Estimated by a model fitted to DFT

YZn(100)/ZnSiO3(110) by ML-predicted r²SCAN+rVV10 (remark: this method failed a lab check: work of separation) => work of separation 2.4 J/m²
SrPd2(111)/CaF2(110) by ML-predicted r²SCAN+rVV10 (remark: this method failed a lab check: work of separation) => work of separation 0.7 J/m²
Fm-3m Rh(100) on R-3m Ca2PI(10-14) by ML-predicted r²SCAN+rVV10 (remark: this method failed a lab check: work of separation) => work of separation 2.1 J/m²
LaMg(100)/ZrPtGe(001) by ML-predicted r²SCAN+rVV10 => work of separation 3.5 J/m²
NdHg(100)/Pd7Se4(100) by ML-predicted r²SCAN+rVV10 => work of separation 3.7 J/m²
Ta2N(11-2-1)/tetragonal GeO2(100) by ML-predicted r²SCAN+rVV10 (remark: this method failed a lab check: work of separation) => work of separation 3.3 J/m²
P63/mmc Nb2GaC(0001) on Im-3m Mo(111) by ML-predicted r²SCAN+rVV10 => work of separation 4.1 J/m²
FeAl6(100)/BaBiO3(111) by ML-predicted r²SCAN+rVV10 (remark: this method failed a lab check: work of separation) => work of separation 3.7 J/m²